Estimated by a model fitted to DFT

SrY2O4 (001) (Pnma)/LuN (100) (Fm-3m); estimated r²SCAN+rVV10; interface separation energy: 2.1 J/m^2
WSi2 (101) (I4/mmm)/Ni3Si (111) (Pm-3m); estimated r²SCAN+rVV10; interface separation energy: 4.1 J/m^2
TaB (111)/Cu3Au (111) interface; estimated r²SCAN+rVV10 (remark: this method has passed no lab check, and failed one on pairs that react); work of interfacial separation per unit area: 3.4 J/m^2
VN (100) (Fm-3m)/KCl (110) (Fm-3m); estimated r²SCAN+rVV10 (remark: this method failed a lab check: work of separation); interface separation energy: 0.4 J/m^2